Machine-learning estimates for known or invented materials:

Within ML-DFT-r2SCAN, BaTaVO6 (P3) is found to have an effective mass of a hole (m*h) of 2.8 mₑ. Within ML-DFT-r2SCAN, Cs4K3Rb2Tl3F18 (R-3m) is found to have an effective mass of a hole (m*h) of 12 mₑ. Al3O3(PO4) (P-3) was studied in ML-DFT-r2SCAN, where its effective mass of a hole (m*h) equals 6 mₑ. Ba2SnS3F2 (Pnma) was studied in ML-DFT-r2SCAN, where its effective mass of a hole (m*h) equals 2.4 mₑ.